VZn/a-HfO2 / ML-r2SCAN meta-GGA (remark: a learned potential made the glass; this method failed a lab check) / effective gate work function φm,eff: 3.8 eV
C2Y3 (C2/m, No. 12), (40-1) surface plane / ML-r2SCAN meta-GGA / vacuum work function: 3.0 eV
Ag2SiTe4Zn (Cmce, No. 64) / ML-r2SCAN+rVV10 / Tr(κL)/3 of the isotopically pure material at 300 K (BTE, r2SCAN functional): 0.7 W/mK
film of ScGa on SiGe (110) / ML-r2SCAN with HSE06 band edges (remark: this method failed a lab check) / barrier height ΦBn: 0.5 eV
LaO2Te2TlZn2 (P4mm, No. 99), interchange of one La atom and one Tl atom, charge: 0 / ML-r2SCAN meta-GGA / defect formation energy E_form of a closely spaced antisite pair: 1.2 eV
Tc3Ti on amorphous HfSiO4 / ML-r2SCAN meta-GGA (remark: a learned potential made the glass; this method failed a lab check) / effective gate work function φm,eff: 4.2 eV
AlBi2K2Li (Cc, No. 9) / ML-r2SCAN+rVV10 / electron effective mass: 0.12 m_e
Al3AsO12Sb2 (P1, No. 1) / ML-r2SCAN+U (remark: without LO-TO splitting) / highest Γ-point phonon frequency: 865 cm⁻¹
amorphous SrSiON (37.5 at.% Sr, 11.2 at.% Si, 33.8 at.% O and 17.4 at.% N) / ML-HSE06 hybrid DFT (remark: a learned potential made the glass) / estimated E_gap (incl. tail states): 2.6 eV
ZnxCd1−xSe (x = 0.375)/MgSe heterojunction grown on GaAs(001) / ML-HSE06 + spin-orbit coupling (remark: this method failed a lab check) / VBO (Zn0.375Cd0.625Se − MgSe): 0.9 eV
GeS3Sb (R-3, No. 148), (0001) surface plane / an ML model of the study of adsorption in HSE06 (starting from r2SCAN's structures) / ΔE_H* (HSE06): 1.3 eV
Sn (100) [I41/amd]/Ca3PN (100) [Pm-3m], coincidence cell 4 / ML-r2SCAN+rVV10 (remark: this method failed a lab check) / W_sep: 1.2 J/m^2